We used a machine-learned model to estimate what the named method would give for every value below; these are not calculations or measurements. Some random noise has been added.

The estimated r2SCAN relaxed work of separation (cost per unit area of detaching the film, with the impurity on the more favourable face) for the Os(0001)/fluorite-type CaF2(111) interface after the addition of Cr at 6.7 atoms per nm² (remark: not checked against measurements) is about 1.09 J/m2.
The estimated r2SCAN functional places the separation energy per unit area (after relaxation, impurity kept on the side that minimizes the energy) for Ta(110)/rhombohedral trifluoride-type AlF3(11-20) with 10.1 F atoms per square nanometre between film and substrate (remark: not checked against measurements) at about 0.5 J/m2.
Method: estimated r2SCAN+rVV10; property: relaxed work of separation; structure: Pt(111) on andalusite-type Al2SiO5(001) with 5.7 atoms/nm² of O where the two meet (remark: this method failed a lab check: a work of adhesion's change between two substrates); value: 1.0 J/m2.
For the relaxed work of separation for N-ended antiperovskite-type Ti3AlN(001) coated with Pb(001), with B at 1.55 monolayer coverage at the boundary (remark: this method has passed no lab check, and failed one on pairs that react), the estimated r2SCAN+rVV10 value is about 1.36 J/m².
For reference, the estimated r2SCAN+rVV10 work of separation for the W(110)/SiO2(101) (α-cristobalite structure) stack with S at a dose of 9.8e14 cm^-2 between the layers (remark: this method failed a lab check: a work of adhesion's change between two substrates) is 0.4 J/m2.
If you need the interfacial work of separation for a layer of La(111) on a substrate of B-ended aluminium diboride-type ZrB2(0001) with 0.71 ML of P sandwiched between them (remark: not checked against measurements), estimated r2SCAN gives 2.3 J/m2.
Note on a film of Cu(001) on V2C(111) (ζ-Fe2N structure) with H at a dose of 1.1e15 cm^-2 at the interface (remark: this method has passed no lab check, and failed one on pairs that react): work of separation after relaxation with estimated r2SCAN+rVV10 is 2.0 J/m².
At the estimated r2SCAN+rVV10 level, the interfacial work of separation for the Sn(100)/RuB2(210) (ruthenium diboride structure) junction incorporating 12.8 atoms/nm² of F (remark: this method has passed no lab check, and failed one on pairs that react) is 0.96 J/m².
For a layer of Au(001) on a substrate of MnP-type NiSi(011) with 6.0e14 atoms/cm² of F sandwiched between them (remark: not checked against measurements), the relaxed work of separation (cost per unit area of detaching the film, with the impurity on the more favourable face) at the estimated r2SCAN level of theory is 0.26 J/m².
The short answer is that the estimated r2SCAN film-substrate work of separation (including relaxation, with the impurity remaining on the surface where it is more stable) for Pd(111) on C-ended tungsten carbide-type WC(0001) with a sheet density of 1.3e15 O atoms per cm² between them (remark: not checked against measurements) is about 0.4 J/m2.
Going by estimated r2SCAN+rVV10, the relaxed interfacial work of separation for a film of Cu(111) on ZrO2-ended BaZrO3(001) (cubic perovskite structure) with an amount of O equivalent to 0.10 ML at the interface (remark: this method failed a lab check: a work of adhesion's change between two substrates) should be 1.5 J/m².
In estimated r2SCAN+rVV10, the relaxed work of separation associated with a layer of Nb(110) on a substrate of BaO-ended cubic perovskite-type BaTiO3(001) with an amount of O equivalent to 0.17 ML sandwiched between them (remark: this method failed a lab check: a work of adhesion's change between two substrates) is about 1.0 J/m2.
If estimated r2SCAN is used for the Ru(0001)/B-ended ScB2(11-21) (aluminium diboride structure) junction incorporating 5.6 atoms of Mn per square nanometre (remark: not checked against measurements), the resulting relaxed adhesion energy (work per area to split the interface, minimized over which surface keeps the impurity) is about 4.37 J/m².
The estimated r2SCAN+rVV10 result for the interfacial work of separation (both surfaces relaxed, impurity retained by the one that binds it more strongly) of the CuPd(110)/In2O3(110) (bixbyite structure) stack with a sheet density of 1.1e15 C atoms per cm² between the layers (remark: this method failed a lab check: a work of adhesion's change between two substrates) is 1.12 J/m2.
What does estimated r2SCAN give for the relaxed work of separation of Na(110)/rock salt-type TaN(001) with O at a dose of 1.0e15 cm^-2 between film and substrate (remark: not checked against measurements)? 2.6 J/m2.
The estimated r2SCAN value of the relaxed film-substrate work of separation for Mo(110) on ε-TaN-type TaN(11-20) with 1.0e15 atoms/cm² of O where the two meet (remark: not checked against measurements) is 0.4 J/m².
Property: relaxed separation energy per unit area; system: the interface between CuAu(101) and WSi2(101) (molybdenum disilicide structure) containing 1.2e15 B atoms per square centimetre (remark: this method has passed no lab check, and failed one on pairs that react); estimated r2SCAN+rVV10 value: 2.3 J/m2.
For Au(111) deposited over 4.0e14 C atoms per square centimetre on B-type pentoxide-type Nb2O5(111) (remark: not checked against measurements), we find the estimated r2SCAN relaxed separation work (lower of the values for leaving the impurity on the film or on the substrate) to be about 0.1 J/m².
